Crystal, Space group, Functional, Predicted bandgap [eV]
C10H11CoBrO8, "P21, #4", ML-hybrid DFT (HSE06), 3.86
SnSr2, "Pnma, #62", ML-hybrid DFT (HSE06), 0.53
PtSbS, Pca21, ML-hybrid DFT (HSE06), 0.00
Y2CaPo4, "C2/m, #12", ML-G0W0 with spin-orbit coupling, 1.38
BiEuF6, "R-3, #148", ML-hybrid DFT (HSE06), 3.42
Ca2TiSnMoO9, P21/m, ML-hybrid DFT (HSE06), 3.47
Mg3Si6As8, "P4332, #212", ML-hybrid DFT (HSE06), 2.29
ZrZnS, "P4/nmm, #129", ML-hybrid DFT (HSE06), 0.00
Sr2ScMoO6, Fm-3m, ML-hybrid DFT (HSE06), 0.71
CdTi2N, "C2/m, #12", ML-hybrid DFT (HSE06), 0.00
BeMgSe2, "P-421m, #113", ML-hybrid DFT (HSE06), 3.50
Fr2MnSnBr6, P21/c, ML-HSE06 with spin-orbit coupling, 2.58
Al2SrSb2, "R-3m, #166", ML-hybrid DFT (HSE06), 0.20
Ta6Al8O27F, "P1, #1", ML-hybrid DFT (HSE06), 1.22
CsTa3O8, P21/m, ML-DD-RSH-CAM with spin-orbit coupling, 6.78
BiCa2I, "C2/c, #15", ML-hybrid DFT (HSE06), 1.57
GeO (germanium monoxide), "R3m, #160", ML-GW (G0W0@HSE06), 2.91
BiY7Rb24Sb16O48, "P-3m1, #164", ML-hybrid DFT (HSE06), 3.54
Ni12Zn3Ti3Gd2, "I4/m, #87", ML-hybrid DFT (HSE06), 0.00
MgMnSeAu2, I-4m2, ML-hybrid DFT (HSE06), 0.00
CuAg2Co, "R3m, #160", ML-hybrid DFT (HSE06), 0.00
Zr3RhTe6, "P-31m, #162", ML-hybrid DFT (HSE06), 0.00
VRb4F6, "R-3c, #167", ML-hybrid DFT (HSE06), 2.93
Co2Ga2MnK2S9, "P-1, #2", ML-hybrid DFT (HSE06), 1.08